Within ML-r2SCAN+rVV10, CsGeTe2F (space group P2_1/m) is found to have a predicted E_gap of 1.01 eV. RbNaNiHgP6 (space group Cmcm) was studied in ML-DFT (r2SCAN) (remark: without LO-TO splitting), where its top zone-centre optical mode equals 502 cm-1. Within ML-DFT (r2SCAN), ordered LiBa0.5Sr0.5Sb (space group Cm) is found to have a high-frequency dielectric constant ε∞ (r2SCAN) of 8.5. Within an ML model of the study of adsorption in HSE06+D4 (starting from r2SCAN's structures), the (001) surface of ZnSnSb2 (space group P-1) is found to have an energy of adsorption of oxygen from D4-corrected HSE06 of 0.86 eV. Within ML-hybrid DFT (HSE06), Ca2AgZnF8 (space group P-1) is found to have a predicted E_gap of 3.08 eV. The (001) surface of ordered Mg1.5Cd0.5HgSe2O (space group Cc) (from the bulk band edges) was studied in ML-hybrid DFT (HSE06), where its VBM depth below vacuum equals 6.28 eV. Within ML-DFT (r2SCAN), Zr8Sn4CN3 (space group P-3m1) is found to have a B0 of 143 GPa. the Pt(110)/ML WSi2N4 contact was studied in ML-r2SCAN+rVV10 with HSE06 band edges (remark: this method failed a lab check), where its n-type SBH equals 1.07 eV.